Estimates for ideal, clean interfaces

Pm-3m PaIr3(100) on R-3m AgScO2(01-12)
functional: ML-estimated r²SCAN+rVV10
remark: this method failed a lab check: work of separation
work of separation W_sep: 2.17 J m-2

TaSi₂(101̄0) (P6₄22)/MnAl(001) (P4/mmm)
functional: ML-estimated r²SCAN+rVV10
work of separation W_sep: 3.75 J m-2

Ce(111) on NbC(110) (rock salt structure)
functional: ML-estimated r²SCAN+rVV10
remark: this method has passed no lab check, and failed one on pairs that react
work of separation W_sep: 4.13 J m-2

TmMg(110) (Pm3̄m)/Sb₂S₃(101) (Pnma)
functional: ML-estimated r²SCAN+rVV10
remark: this method failed a lab check: work of separation
work of separation W_sep: 2.66 J m-2